Estimated by a model fitted to DFT

## baddeleyite (ZrO2), (F_i + S_O) complex
ML-HSE06 results
remark: shallow levels aren't counted
transition level (6+/5+) above Ev: 0.33 eV

## 4H-SiC (P63mc, #186), (O_i + Cr_Si) complex
surrogate HSE06 results
remark: shallow levels aren't counted
donor level (1+/0) above Ev: 0.52 eV

## baddeleyite-type HfO2, (Zr_Hf + Cu_Hf) complex
estimated HSE06 results
Eb (Cu_Hf[2−] + Zr_Hf[0] ⇌ (Cu_Hf-Zr_Hf)[2−], energy released on pairing): 0.1 eV

## Si, (Co_i + Bi_Si) complex
ML-HSE06 results
Eb (Bi_Si[1+] + Co_i[1+] ⇌ (Bi_Si-Co_i)[2+], energy released on pairing): -0.42 eV

## sapphire (Al2O3), (K_i + B_Al) complex
ML-HSE06 results
Eb (B_Al[0] + K_i[1+] ⇌ (B_Al-K_i)[1+], energy released on pairing): 0.57 eV